# A fitted model's guesses for possibly hypothetical materials

Calculations on the hafnium magnesium sulfide Hf$_{5}$MgS$_{6}$ in C2/m with ML-r²SCAN yield an absorptive part ε$_{2}$ of the complex permittivity for 633 nm light of 15.0.

Calculations on the magnesium niobium vanadium oxide Mg$_{9}$Nb$_{4}$V$_{12}$O$_{25}$ in Cc with ML-r²SCAN+U yield an estimated slope of the minimum direct gap vs. ln(V/V$_{0}$) of 0.61 eV.